# Neural-network predictions (not simulated directly)

Compound & Symmetry & Functional & Result \\
\hline
Ca$_3$Cu$_2$S$_7$ & Cmmm & ML-DFT-r2SCAN & hydrostatic bulk modulus 60 GPa \\
AlLa$_2$Te$_4$ & P2$_1$/m & ML-r2SCAN+rVV10 & volume 32.8 Å³ per atom \\
Li2S2 & P63/mmc & ML-r2SCAN+rVV10 & bulk over shear modulus 1.55 \\
NpRu6Al5 & Cmmm & ML-DFT-r2SCAN & states at Fermi level 0.64 per eV per atom \\